Machine-learning estimates for known or invented materials (not simulated directly):

ML-r2SCAN+rVV10 gives the (010) surface plane of NbO(BO₃) (C222) an E_surf of 0.77 J/m2.

ML-r2SCAN+rVV10 predicts that the (114) surface plane of ZnIn₂SiAs₄ (I4̄) has an E_surf of 0.87 J/m2.